Surrogate-model predictions

HfO2 (space group Pca21), interstitial Li next to interstitial O; ML-hybrid DFT (HSE06); complex binding energy (energy released on pairing) for EF = Ev + Eg/2 0.77 eV
Si, Zn_Si–Na_i; ML-estimated hybrid DFT (HSE06); complex binding energy (energy released on pairing) for p-type limit, EF = Ev 0.43 eV
diamond (C), B_C–Cl_i; ML-estimated hybrid DFT (HSE06); complex binding energy (energy released on pairing) for p-type limit, EF = Ev 2.04 eV
cubic BAs, P_B–Ta_B; ML-predicted hybrid DFT (HSE06); complex binding energy (energy released on pairing) for P_B^0 + Ta_B^0 -> (P_B-Ta_B)^0 0.45 eV